Task: estimate the ML-r2SCAN+rVV10 result for tetragonal Li2AgVTe4 (space group P-42m).
Answer: ΔEf -0.55 eV/atom

Q: What does ML-r2SCAN+rVV10 with HSE06 band edges give for R3m MoS2(0001) on Pnma Sr2Ge(001)?
A: The VBO (MoS2 − Sr2Ge) is -0.91 eV.

Task: estimate the ML-r2SCANh result for tetragonal ZnBe2N2 (space group I4/mmm).
Answer: ε∞ 4.72

Q: What does ML-r2SCAN+rVV10 give for a dilute Ca solute in Sb (space group R-3m)?
A: The heat of solution ΔH_sol from the pure element is -1.09 eV.

Task: estimate the ML-r2SCAN+rVV10 result for Ti0.68Zr0.18K0.14O1.79 glass (remark: a learned potential made the glass).
Answer: Young modulus 102 GPa

Task: estimate the ML-r2SCAN+rVV10 with HSE06 band edges result for Cl at the S position (ClS) in trigonal HfS2 (space group P-3m1) (in the growth environment that most promotes this defect) (remark: further charges may be stable).
Answer: midgap formation energy -0.48 eV

Q: What does ML-r2SCAN+rVV10 give for triclinic MgIn2TeSe3 (space group P1) (remark: without LO-TO splitting)?
A: The highest-frequency Γ mode without LO–TO splitting is 276 cm^-1.

Q: What does ML-r2SCAN+rVV10 give for orthorhombic Sr2CuSn6 (space group Amm2)?
A: The predicted E_gap is 0.00 eV.

Task: estimate the ML-DFT (r2SCAN) result for cubic LiRuCa2 (space group Fm-3m).
Answer: resistivity ρ at 300 K 23.7 μΩ-cm

Q: What does ML-r2SCAN+rVV10 give for ZnCo2Se4 (space group I-4)?
A: The effective mass of holes is 1.50 m_e.

Q: What does ML-DFT (r2SCAN) give for hexagonal W2SnNi5 (space group P63/mmc)?
A: The modulus of elasticity in shear is 88 GPa.

Q: What does ML-DFT (r2SCAN) give for Mg0.54Ge0.3P0.16 glass (remark: a learned potential made the glass; the modulus is about 15% above a fully relaxed glass's)?
A: The Young modulus is 60 GPa.